# Values estimated by a neural network for known or invented materials (not first-principles results)

## CaHfTeO<sub>6</sub> [P-31c]
ML-r²SCAN results
modulus of rigidity (G): 52 GPa

## Y<sub>3</sub>Fe<sub>7</sub>Ge<sub>7</sub>Pd<sub>14</sub>C<sub>8</sub> [P4/mmm]
ML-r²SCAN results
formation enthalpy: -0.3 eV per atom

## interface of Hg<sub>0.6875</sub>Cd<sub>0.0625</sub>Mg<sub>0.25</sub>S<sub>0.6875</sub>Te<sub>0.3125</sub> with In<sub>0.25</sub>Al<sub>0.75</sub>As<sub>0.625</sub>Sb<sub>0.375</sub> grown on GaAs(001)
ML-HSE06 + spin-orbit coupling results
remark: this method failed a lab check
VBM of Hg<sub>0.6875</sub>Cd<sub>0.0625</sub>Mg<sub>0.25</sub>S<sub>0.6875</sub>Te<sub>0.3125</sub> relative to In<sub>0.25</sub>Al<sub>0.75</sub>As<sub>0.625</sub>Sb<sub>0.375</sub>: -0.5 eV

## NaZr2CSe4S [Cmcm]
ML-r2SCAN+rVV10 results
remark: without LO-TO splitting
maximum zone-center phonon frequency (no LO-TO splitting): 1317 cm⁻¹

## SrAg2GeTeS3 [P1]
ML-HSE results
estimated E<sub>gap</sub>: 1.0 eV

## Ra<sub>3</sub>La<sub>2</sub>MoO<sub>9</sub> (radium lanthanum molybdenum oxide) [P-3m1]
ML-r²SCAN results
remark: without LO-TO splitting
maximum zone-center phonon frequency (no LO-TO splitting): 768 cm⁻¹

## Ba<sub>7</sub>Dy<sub>7</sub>Cu<sub>16</sub>Sb<sub>15</sub> (barium dysprosium copper antimonide) [P-3m1]
ML-r2SCAN+rVV10 results
modulus of rigidity (G): 39 GPa

## Pb(111) on WO3(001) (monoclinic tungsten trioxide structure)
ML-r2SCAN+rVV10 with HSE06 band edges results
n-SBH: 0.3 eV

## CaAg4Al [Cmmm]
ML-r²SCAN results
formation enthalpy: -0.2 eV per atom

## GaAs0.9375P0.0625/In0.375Al0.625As0.6875P0.3125 on Ge(110)
ML-HSE06 + spin-orbit coupling results
remark: this method failed a lab check
VBM of GaAs<sub>0.9375</sub>P<sub>0.0625</sub> relative to In<sub>0.375</sub>Al<sub>0.625</sub>As<sub>0.6875</sub>P<sub>0.3125</sub>: 0.3 eV

## amorphous Hf64W36 oxide
ML-r2SCAN+rVV10 results
remark: a learned potential made the glass
energy of formation from the elements: -3.1 eV per atom

## Mg<sub>4</sub>ZnGa<sub>2</sub> intermetallic [R-3m], (11-20) surface plane
ML-r²SCAN results
surface energy σ: 0.7 J/m²

## ScNbO<sub>4</sub> (scandium niobate) [Pbcn], Nb-site Pd (Pd<sub>Nb</sub>)
ML-HSE results
remark: further charges may be stable
transition level ε(1+/0) measured from the VBM: 0.9 eV

## PdPt<sub>3</sub> intermetallic [Pm-3m]
ML-GGA-PBEsol results
modulus of rigidity (G): 66 GPa

## I4/mmm NbPd3(112) on I4/mcm Fe2B(001), fit 2
ML-r2SCAN+rVV10 results
remark: this method failed a lab check
separation work: 4.7 J/m²

## RuAl(110) on TiO2-ended BaTiO3(001) (cubic perovskite structure)
ML-r2SCAN+rVV10 results
remark: this method failed a lab check
ideal work of separation (W<sub>sep</sub>): 2.0 J/m²